These calculated values have been blurred a little, so none is exact

Calculations on In on Hf's site next to Sr on Hf's site in monoclinic HfO2 (space group P21/c) with approximate hybrid DFT (HSE06) yield a pair binding energy (isolated defects minus complex) for (In<sub>Hf</sub>-Sr<sub>Hf</sub>)<sup>3-</sup> from In<sub>Hf</sub><sup>-</sup> + Sr<sub>Hf</sub><sup>2-</sup> of 0.18 eV. With approximate hybrid DFT (HSE06), we obtain for the H-H pair (H<sub>i</sub>–H<sub>i</sub>) in sinoite (Si<sub>2</sub>N<sub>2</sub>O) (remark: the host may rearrange around H_i–H_i(-2)) a pair binding energy (isolated defects minus complex) for n-type limit, E<sub>F</sub> = E<sub>c</sub> of 0.1 eV. With approximate hybrid DFT (HSE06), we obtain for the Mo-Zr pair (Mo<sub>In</sub>–Zr<sub>In</sub>) in bixbyite In<sub>2</sub>O<sub>3</sub> a pair binding energy (isolated defects minus complex) for (Mo<sub>In</sub>-Zr<sub>In</sub>)<sup>4+</sup> from Mo<sub>In</sub><sup>3+</sup> + Zr<sub>In</sub><sup>+</sup> of -0.63 eV. Calculations on Ta migration by the vacancy mechanism in Ni (space group Fm-3m) (fcc, on Ni's site, paired with a vacancy of Ni) with approximate DFT (r2SCAN) yield a migration barrier in all three dimensions of 1.08 eV. With approximate DFT (r2SCAN), we obtain for interstitial Ta diffusion in diamond-cubic Si (+1 charge state, unpaired electrons: 2) a migration barrier in all three dimensions of 2.4 eV. Calculations on the Ge-Mg pair (Ge<sub>Si</sub>–Mg<sub>Si</sub>) in low quartz (SiO<sub>2</sub>) with approximate hybrid DFT (HSE06) (remark: the host may rearrange around Mg_Si(0)) yield a pair binding energy (isolated defects minus complex) for neutral defects of 0.02 eV. With approximate hybrid DFT (HSE06), we obtain for Al on Zr's site next to Ga on Hf's site in HfZrO4 (space group Pc) (an ordered alloy) (remark: the host may rearrange around Al_Zr–Ga_Hf(+1); the host may rearrange around Al_Zr–Ga_Hf(0)) a (+/0) charge transition level below the CBM of 4.85 eV. With approximate DFT (r2SCAN), we obtain for diffusion of the Mg<sub>Ti</sub>-V<sub>Ti</sub> complex in anatase TiO<sub>2</sub> (-6 charge state) (remark: The guest and the vacancy have formal charges of one sign, so they may repel, and be kept together only by the definition) a migration barrier E<sub>m</sub> in the [0 1 0] direction of 2.37 eV. With approximate hybrid DFT (HSE06), we obtain for C on Si's site next to F on C's site in 4H-SiC (space group P63mc) a (-/3-) charge transition level above the VBM of 3.06 eV. Calculations on the Ga-vacancy pair (Ga<sub>Al</sub>–V<sub>N</sub>) in wurtzite AlN (space group P6<sub>3</sub>mc, #186) with approximate hybrid DFT (HSE06) yield a pair binding energy (isolated defects minus complex) for (Ga<sub>Al</sub>-V<sub>N</sub>)<sup>-</sup> from Ga<sub>Al</sub><sup>0</sup> + V<sub>N</sub><sup>-</sup> of 0.58 eV. With approximate hybrid DFT (HSE06), we obtain for the P-Ti pair (P<sub>Si</sub>–Ti<sub>Si</sub>) in beta-Si<sub>3</sub>N<sub>4</sub> (space group P6<sub>3</sub>/m, #176) (remark: some electrons of P_Si–Ti_Si(-5) may be the host's own; P_Si–Ti_Si(-5) may not be converged; some electrons of P_Si(-3) may be the host's own) a pair binding energy (isolated defects minus complex) for (P<sub>Si</sub>-Ti<sub>Si</sub>)<sup>5-</sup> from P<sub>Si</sub><sup>3-</sup> + Ti<sub>Si</sub><sup>2-</sup> of -1.4 eV. With approximate hybrid DFT (HSE06), we obtain for the Si-H pair (Si<sub>Al</sub>–H<sub>i</sub>) in theta-Al<sub>2</sub>O<sub>3</sub> a (2+/0) charge transition level above the VBM of 4.03 eV. With approximate hybrid DFT (HSE06), we obtain for C on N's site next to interstitial H in h-BN (space group P63/mmc) (remark: C_N–H_i(-2) is lower with its parts further apart) a (0/2-) charge transition level above the VBM of 5.29 eV. Calculations on the Ga-H pair (Ga<sub>As</sub>–H<sub>i</sub>) in zinc-blende GaAs with approximate hybrid DFT (HSE06) yield a pair binding energy (isolated defects minus complex) for (Ga<sub>As</sub>-H<sub>i</sub>)<sup>+</sup> from Ga<sub>As</sub><sup>0</sup> + H<sub>i</sub><sup>+</sup> of 0.97 eV. With approximate hybrid DFT (HSE06), we obtain for Ga on Zr's site next to Ti on Zr's site in monoclinic ZrO2 (space group P21/c) a (2-/3-) charge transition level above the VBM of 4.79 eV. With approximate DFT (r2SCAN), we obtain for diffusion of the Si<sub>Ge</sub>-V<sub>Ge</sub> complex in diamond-cubic Ge (-2 charge state, unpaired electrons: 2) (remark: The lowest form has the vacancy as far from the guest as the definition allows, so they may repel, and be kept together only by the definition; At the lowest form or the saddle a carrier is only weakly bound, and spreads over much of the supercell; If the spin changes on the way, to 0 unpaired electrons, the barrier in r2SCAN could be as low as 0.39 eV; If the spin changes on the way, to 0 unpaired electrons, the barrier in HSE06 could be as low as 0.41 eV) a migration barrier in all three dimensions of 0.52 eV. With approximate hybrid DFT (HSE06), we obtain for a vacancy of As next to interstitial H in zinc-blende AlAs (space group F-43m) a (2+/0) charge transition level above the VBM of 0.95 eV. Calculations on interstitial Ca diffusion in diamond-cubic C (+2 charge state, unpaired electrons: 2) with approximate hybrid DFT (HSE06) (remark: In r2SCAN a form with the displaced host atom further from the guest, or the host further rearranged, lies up to 0.6 eV below the lowest compact form; If the spin changes on the way, to 0 unpaired electrons, the barrier in r2SCAN could be as low as 2.29 eV, or lower if opposite spins part; If the spin changes on the way, to 0 unpaired electrons, the barrier in HSE06 could be as low as 2.50 eV, or lower if opposite spins part) yield a migration barrier in all three dimensions of 2.54 eV. Calculations on the Ti-vacancy pair (Ti<sub>Hf</sub>–V<sub>O</sub>) in hafnon (HfSiO<sub>4</sub>) with approximate hybrid DFT (HSE06) yield a (2+/+) charge transition level below the CBM of 4.25 eV. With approximate hybrid DFT (HSE06), we obtain for the Li-Li pair (Li<sub>Ga</sub>–Li<sub>i</sub>) in wurtzite GaN (space group P6<sub>3</sub>mc, #186) a pair binding energy (isolated defects minus complex) for (Li<sub>Ga</sub>-Li<sub>i</sub>)<sup>+</sup> from Li<sub>Ga</sub><sup>0</sup> + Li<sub>i</sub><sup>+</sup> of 0.52 eV. With approximate DFT (r2SCAN), we obtain for interstitial Ag diffusion in bixbyite Sc<sub>2</sub>O<sub>3</sub> (+1 charge state) a migration barrier in all three dimensions of 1.06 eV. With approximate hybrid DFT (HSE06), we obtain for the Al-N pair (Al<sub>La</sub>–N<sub>O</sub>) in hexagonal La<sub>2</sub>O<sub>3</sub> a (2+/-) charge transition level above the VBM of 2.22 eV. Calculations on the Ca-N pair (Ca<sub>Y</sub>–N<sub>O</sub>) in bixbyite Y<sub>2</sub>O<sub>3</sub> with approximate hybrid DFT (HSE06) yield a (+/-) charge transition level above the VBM of 2.09 eV.